Estimates for ideal, clean interfaces

C2/m CuAl(001) on P4/nmm CaHBr(001) was studied in surrogate r2SCAN+rVV10 (remark: this method failed a lab check: work of separation), where its work of interfacial separation equals 0.4 J m⁻².
a film of TiSi (110) on Sc4C3 (110) was studied in surrogate r2SCAN+rVV10 (remark: this method failed a lab check: work of separation), where its work of interfacial separation equals 2.7 J m⁻².
a film of TiSi2 (001) [Cmcm] on RbHoO2 (10-11) was studied in surrogate r2SCAN+rVV10 (remark: this method failed a lab check: work of separation), where its work of interfacial separation equals 0.7 J m⁻².
Within surrogate r2SCAN+rVV10, a film of MoN (10-10) on tetragonal YSi2 (001) is found to have a work of interfacial separation of 2.8 J m⁻².
Within surrogate r2SCAN+rVV10, a film of SiC (110) [F-43m] on NdPO4 (010) is found to have a work of interfacial separation of 1.1 J m⁻².